Estimated by a model fitted to DFT

estimated HSE predicts that a potassium–nickel defect pair (K_{i}–Ni_{i}) in α-Al2O3 has a binding energy E_b for (K_{i}-Ni_{i})⁴⁺ from K_{i}⁺ + Ni_{i}³⁺ (energy cost of separating the pair) of -1.01 eV.
surrogate HSE gives a carbon–tantalum defect pair (C_{N}–Ta_{B}) in h-BN a binding energy E_b for E_F = E_v + E_g/2 (energy cost of separating the pair) of 2.69 eV.
ML-predicted HSE gives a potassium–tungsten defect pair (K_{Hf}–W_{Hf}) in ordered Hf0.5Zr0.5O2 (Pc, monoclinic) (alloy with ordered site occupancy) a binding energy E_b for (K_{Hf}-W_{Hf})⁶⁻ from K_{Hf}³⁻ + W_{Hf}³⁻ (energy cost of separating the pair) of -0.89 eV.
ML-estimated HSE predicts that an indium–nitrogen defect pair (In_{Zr}–N_{i}) in monoclinic ZrO2 has a binding energy E_b for E_F = E_v + E_g/2 (energy cost of separating the pair) of 0.42 eV.
ML-estimated HSE gives an iron–zirconium defect pair (Fe_{Al}–Zr_{Al}) in B3 AlAs a binding energy E_b for neutral pair from neutral constituents (energy cost of separating the pair) of 1.32 eV.
ML-HSE gives a nitrogen–silicon defect pair (N_{C}–Si_{C}) in cubic diamond (C) a binding energy E_b for neutral pair from neutral constituents (energy cost of separating the pair) of 1 eV.
ML-HSE predicts that a magnesium–scandium defect pair (Mg_{Zn}–Sc_{Zn}) in zincite (ZnO) has a binding energy E_b for neutral pair from neutral constituents (energy cost of separating the pair) of 0.02 eV.
estimated HSE predicts that a beryllium–oxygen defect pair (Be_{i}–O_{i}) in cubic InP (F-43m, cubic) has a binding energy E_b for (Be_{i}-O_{i})²⁺ from Be_{i}²⁺ + O_{i}⁰ (energy cost of separating the pair) of 0.37 eV.
surrogate HSE gives a vacancy–copper defect pair (Va_{Hf}–Cu_{i}) in Hf1 O4 Si1 (I41/amd, tetragonal) a binding energy E_b for neutral pair from neutral constituents (energy cost of separating the pair) of 9.54 eV.
ML-HSE gives a tantalum–titanium defect pair (Ta_{Mo}–Ti_{Mo}) in molybdenite (MoS2) (P63/mmc, hexagonal) a binding energy E_b for neutral pair from neutral constituents (energy cost of separating the pair) of -0.04 eV.
ML-predicted HSE predicts that a lithium–carbon defect pair (Li_{Ga}–C_{i}) in alpha-GaN has a binding energy E_b for (Li_{Ga}-C_{i})²⁺ from Li_{Ga}⁰ + C_{i}²⁺ (energy cost of separating the pair) of 3.26 eV.
estimated HSE predicts that a phosphorus–fluorine defect pair (P_{Cu}–F_{i}) in cuprite Cu2O has a binding energy E_b for E_F = E_v + E_g/2 (energy cost of separating the pair) of 1.16 eV.
surrogate HSE predicts that a fluorine–silicon defect pair (F_{As}–Si_{As}) in zinc blende GaAs (F-43m, cubic) has a binding energy E_b for (F_{As}-Si_{As})⁻ from F_{As}⁰ + Si_{As}⁻ (energy cost of separating the pair) of 0.24 eV.
ML-predicted HSE predicts that a tungsten–potassium defect pair (W_{Hf}–K_{i}) in o-HfO2 (Pca21, orthorhombic) has a binding energy E_b for neutral pair from neutral constituents (energy cost of separating the pair) of 1.46 eV.
ML-predicted HSE gives C on W's site next to Si on W's site in 2H-WS2 (P63/mmc) a binding energy E_b for (C_{W}-Si_{W})²⁻ from C_{W}⁻ + Si_{W}⁻ (energy cost of separating the pair) of 0.36 eV.
estimated HSE gives a gallium–titanium defect pair (Ga_{C}–Ti_{Si}) in 4H-SiC a binding energy E_b for (Ga_{C}-Ti_{Si})⁰ from Ga_{C}⁰ + Ti_{Si}⁰ (energy cost of separating the pair) of 0.62 eV.
ML-estimated HSE gives an arsenic–copper defect pair (As_{Si}–Cu_{i}) in low quartz (SiO2) a binding energy E_b for neutral pair from neutral constituents (energy cost of separating the pair) of 4.34 eV.
ML-estimated HSE predicts that Mo on Si's site next to interstitial Cr in diamond cubic Si (Fd-3m) has a binding energy E_b for (Mo_{Si}-Cr_{i})⁺ from Mo_{Si}⁰ + Cr_{i}⁺ (energy cost of separating the pair) of 0.69 eV.
ML-predicted HSE predicts that a copper–nitrogen defect pair (Cu_{i}–N_{i}) in beta-Ga2O3 has a binding energy E_b for Fermi level at the host's own trapped hole's level (energy cost of separating the pair) of -1.13 eV.
surrogate HSE predicts that a tin–oxygen defect pair (Sn_{Ge}–O_{i}) in zinc blende Si0.5Ge0.5 (alloy with ordered site occupancy) has a binding energy E_b for neutral pair from neutral constituents (energy cost of separating the pair) of 0.02 eV.
surrogate HSE gives P on Si's site next to Y on Si's site in β-Si3N4 (P63/m) a binding energy E_b for neutral pair from neutral constituents (energy cost of separating the pair) of 4.89 eV.
estimated HSE gives a germanium–niobium defect pair (Ge_{In}–Nb_{In}) in CuAu-type In0.5Ga0.5As (alloy with ordered site occupancy) a binding energy E_b for (Ge_{In}-Nb_{In})⁺ from Ge_{In}⁺ + Nb_{In}⁰ (energy cost of separating the pair) of 0.01 eV.
surrogate HSE gives a chlorine–cobalt defect pair (Cl_{S}–Co_{i}) in zinc blende ZnS a binding energy E_b for (Cl_{S}-Co_{i})³⁺ from Cl_{S}⁺ + Co_{i}²⁺ (energy cost of separating the pair) of -0.98 eV.
ML-predicted HSE gives a copper–tellurium defect pair (Cu_{Ge}–Te_{Ge}) in diamond-cubic Ge (Fd-3m, cubic) a binding energy E_b for n-type limit, E_F = E_c (energy cost of separating the pair) of 1.99 eV.
surrogate HSE predicts that an aluminum–magnesium defect pair (Al_{Zn}–Mg_{In}) in Ga1 In1 O4 Zn1 (P2/m, monoclinic) (alloy with ordered site occupancy) has a binding energy E_b for (Al_{Zn}-Mg_{In})⁺ from Al_{Zn}⁺ + Mg_{In}⁰ (energy cost of separating the pair) of 0.02 eV.
ML-HSE gives a chlorine–indium defect pair (Cl_{O}–In_{Be}) in wurtzite BeO a binding energy E_b for neutral pair from neutral constituents (energy cost of separating the pair) of 3.66 eV.
ML-estimated HSE gives Hf on In's site next to Sn on In's site in bixbyite In2O3 (Ia-3) a binding energy E_b for (Hf_{In}-Sn_{In})²⁺ from Hf_{In}⁺ + Sn_{In}⁺ (energy cost of separating the pair) of -0.34 eV.
estimated HSE gives a germanium–phosphorus defect pair (Ge_{Al}–P_{La}) in rhombohedral perovskite LaAlO3 a binding energy E_b for neutral pair from neutral constituents (energy cost of separating the pair) of 0.94 eV.
estimated HSE gives a germanium–selenium defect pair (Ge_{La}–Se_{O}) in hexagonal La2O3 (P-3m1, trigonal) a binding energy E_b for E_F = E_v + E_g/2 (energy cost of separating the pair) of 1.32 eV.
ML-HSE predicts that a beryllium–nickel defect pair (Be_{Al}–Ni_{i}) in wurtzite AlN (P63mc, hexagonal) has a binding energy E_b for (Be_{Al}-Ni_{i})⁰ from Be_{Al}⁻ + Ni_{i}⁺ (energy cost of separating the pair) of 1.3 eV.
ML-predicted HSE gives C on Te's site next to In on Cd's site in zinc-blende CdTe (F-43m) a binding energy E_b for neutral pair from neutral constituents (energy cost of separating the pair) of 1.46 eV.
ML-HSE predicts that a nitrogen–phosphorus defect pair (N_{O}–P_{Sn}) in rutile SnO2 has a binding energy E_b for (N_{O}-P_{Sn})³⁺ from N_{O}²⁺ + P_{Sn}⁺ (energy cost of separating the pair) of 0.71 eV.